Learned estimates of DFT results for possibly hypothetical materials:

PtAuTe4 in P-3m1, (10-12) surface
functional: ML-DFT (r2SCAN)
surface energy: 0.37 J/m2

Na4FrF5 in I4/m
functional: ML-DFT (r2SCAN)
electron effective mass: 0.48 m_e

K6Rb2Ge4Se9S3 in Cmcm
functional: ML-r2SCAN and r2SCAN+rVV10
electronic permittivity: 4.07

CaCd(O2)2 in P21/c, (010) surface
functional: ML-DFT (r2SCAN)
ionization potential: 4.88 eV

CaFeNb2N4 in R3
functional: ML-DFT (r2SCAN)
plasma frequency: 1.10 eV

Ho3TlBr4O12F8 in P-1
functional: ML-DFT (r2SCAN)
formation energy: -1.78 eV/atom

1L GaTe supported on Nb (100)
functional: ML-r2SCAN+rVV10
unrelaxed work of separation: 4.17 J/m²

BaThAl3In2Pd7Pt in Pmm2
functional: ML-DFT (r2SCAN)
bulk modulus: 92 GPa

ErAs–α-Ga2O3 (0001) interface
functional: ML-r2SCAN with HSE06 band edges
remark: this method failed a lab check; 4f levels left out
electron barrier: 0.47 eV

NaGaSn7 in R3m, Sn_Ga + Ga_Sn antisite pair, charge: 0
functional: ML-DFT (r2SCAN)
energy to exchange two nearby atoms: 0.05 eV

Ac3Ta7O20 in Cc, Vac_O^{0}, O-rich growth conditions
functional: ML-DFT (r2SCAN)
formation energy: 5.99 eV

Cr2Cu2PCN in P1
functional: ML-DFT (r2SCAN)
formation energy: -0.19 eV/atom

Be2CuAl2GeO8 in P21/m, (10-1) surface
functional: ML-r2SCAN+U
ionization potential: 6.48 eV

YZnNiAl in F-43m
functional: ML-DFT (r2SCAN)
formation energy: -0.41 eV/atom

BaCaMn2Si2 in P-3m1
functional: ML-DFT (r2SCAN)
remark: without LO-TO splitting
highest zone-center phonon: 296 cm-1

ZnSn2O5 in Cmcm, (130) surface
functional: ML-DFT (r2SCAN)
surface energy: 1.04 J/m2

HfPd4 in P4/m
functional: ML-DFT (r2SCAN)
shear modulus: 77 GPa

non-crystalline Si0.42Al0.39Ta0.19O1.157N0.496
functional: ML-DFT (r2SCAN)
remark: a learned potential made the glass
formation energy: -2.35 eV/atom

C4BiSb3 in P63/mmc
functional: ML-DFT (r2SCAN)
shear modulus: 37.8 GPa

non-crystalline Ag35Sb23Se42
functional: ML-r2SCAN+rVV10
remark: a learned potential made the glass
Young's modulus: 31.6 GPa

CaYNbVO6 in Pc, Va_O^{0}, O-rich growth conditions
functional: ML-DFT (r2SCAN)
formation energy: 6.27 eV

N3CaIn2 in Cmcm
functional: ML-DFT (r2SCAN)
formation energy: -0.27 eV/atom

Ru in P63/mmc, As as a dilute alloying solute
functional: ML-DFT (r2SCAN)
heat of solution from its element: 0.75 eV

monolayer WSSe (S side down) on ZrC(100)
functional: ML-r2SCAN+rVV10 with HSE06 band edges
remark: this method failed a lab check
electron barrier: 0.20 eV